Estimates, from a fitted model

For each compound: ML-estimated formation enthalpy [eV/atom]; ML-estimated rigidity modulus [gigapascals]; ML-estimated Debye temperature Θ_D [K]; ML-estimated highest phonon frequency [cm⁻¹]; ML-estimated average atomic volume [Å³]
NaBrO2F2, -1.10 12.0 253 771 15.4
GeCl2, -0.91 9.1 184 310 26
LiSn3, -0.22 15.0 189 211 24
Ti2N3, -1.44 148 769 765 9.8
La5Tl3, -0.47 19.3 150 122 33
TbBe13, -0.18 123 903 856 9.6
V3O4, -2.52 82 599 625 9.9
PCS3BrNF6, -1.17 4.87 175 1767 18.0